- PdSc$_{6}$Si$_{2}$S$_{3}$ in C2/m, No. 12: ML-r2SCAN plasma energy ħω_p 2.49 eV
- In$_{5}$Mg$_{4}$ in P6$_{3}$/mmc, No. 194: ML-r2SCAN plasma energy ħω_p 6.01 eV
- TaCr2 in Fd-3m: ML-r2SCAN plasma energy ħω_p 4.06 eV
- Ba2Mn5Al5Ni5B2 in C2/m: ML-r2SCAN plasma energy ħω_p 2.10 eV
- Ir$_{5}$GaInCa$_{16}$Sr$_{3}$ in P1, No. 1: ML-r2SCAN plasma energy ħω_p 1.74 eV
- ordered La$_{3}$In$_{0.75}$Ga$_{0.25}$ in P4/mmm, No. 123: ML-r2SCAN plasma energy ħω_p 3.08 eV
- Y$_{2}$TiGa$_{4}$Si$_{3}$Ir$_{2}$Au$_{3}$ in R3m, No. 160: ML-r2SCAN plasma energy ħω_p 3.46 eV
- ZrRu14Ta in Cmmm: ML-r2SCAN plasma energy ħω_p 5.12 eV
- LuMnSn2 in P21/m: ML-r2SCAN plasma energy ħω_p 2.85 eV
- PdSrTe in P6$_{3}$/mmc, No. 194: ML-r2SCAN+rVV10 plasma energy ħω_p 0.67 eV
- Sc$_{6}$BBi$_{2}$ in Fm$\bar{3}$m, No. 225: ML-r2SCAN plasma energy ħω_p 2.27 eV
- InZn$_{8}$ in I4/mmm, No. 139: ML-r2SCAN plasma energy ħω_p 9.73 eV